# Approximate values from a learned model for materials that may not exist (not simulated directly)

We ran ML-DFT-r2SCAN on Au1 Ca1 Ni4 (Cmmm) and found that its elastic stiffness C13 is 88 GPa. When Lu4TiN5 (I4/m) is calculated with ML-DFT-r2SCAN, the elastic stiffness C13 is 94 GPa.